Formula, Space group, Case, Functional, Ionization energy [eV]
Ra2Ca3Si2N6, P-1, (01-1) surface, ML-r2SCAN, 1.81
K2ScGaO4 (potassium scandium gallium oxide), Imma, (001) surface, ML-r2SCAN, 2.96
Ba6Y2In4O15 (barium yttrium indium oxide), P2/c, (111) surface, ML-r2SCAN, 4.18
Mg4Cd3Hg2Te6S3, P3, (11-22) surface, ML-r2SCAN+rVV10, 5.71
NaGeS2, P2/m, (113) surface, ML-r2SCAN+D4, 5.17
La2Cr2Hg3O9, I-42m, (110) surface, ML-r2SCAN+rVV10, 4.69
K2Mg2PoO6, C2/m, (20-1) surface, ML-r2SCAN+rVV10, 4.39
Sr2CdBr6 (strontium cadmium bromide), P-3, (10-10) surface, ML-r2SCAN+rVV10, 7.03
Fr2KScF6, Fm-3m, (110) surface, ML-r2SCAN, 7.58
K3NaHfO4 (potassium sodium hafnium oxide), P21/m, (001) surface, ML-r2SCAN, 3.81
Tl4PdI6 (thallium palladium iodide), P4/mnc, (100) surface, ML-r2SCAN+rVV10, 5.39
Tl3Y2PuS6 (thallium yttrium plutonium sulfide), P1, (12-2) surface, ML-r2SCAN+rVV10, 4.26